ML estimates

Calculations on MgInSiN$_{3}$ in P4$_{2}$nm, No. 102 (T/K = 300) with ML-r2SCAN yield an isotopically pure κ$_{ph}$ of 40 W/(m K).
Calculations on BaBiBS$_{4}$ in C2/m, No. 12 (temperature: 300) with ML-r2SCAN+rVV10 yield an average lattice thermal conductivity κ$_{L}$ at 300 K without isotope scattering (Boltzmann transport equation, r2SCAN) of 0.88 W/(m K).
With ML-r2SCAN, we obtain for SrLaNiO$_{2}$(BO$_{3}$) in P4bm, No. 100 (T/K = 300) an isotopically pure κ$_{ph}$ of 2.81 W/(m K).
Calculations on Li$_{3}$NbTe$_{4}$ in P$\bar{4}$3m, No. 215 with ML-r2SCAN+rVV10 yield an average lattice thermal conductivity κ$_{L}$ at 300 K without isotope scattering (Boltzmann transport equation, r2SCAN) of 1.12 W/(m K).